orthorhombic Cu2CdSiS4 (110) deposited on tetragonal NbO2 (100)
functional: ML-r2SCAN+rVV10 with HSE06 band edges
hole barrier from the film into the substrate: -0.23 eV

GeSi3 (P-4m2), Sb on Ge's site, in the growth that favours it most
functional: ML-r2SCAN with HSE06 band edges
remark: further charges may be stable
formation energy (E_F = E_g/2): 0.65 eV

KPdNp2S4 (Cmcm)
functional: ML-DFT (PBEsol)
ΔH_f: -1.27 eV per atom

a-Ge–Si–Se (6 at.% Ge, 25 at.% Si and 69 at.% Se)
functional: ML-r2SCAN with HSE06's shift
remark: a learned potential made the glass; this method failed a lab check
estimated Tauc gap: 2.09 eV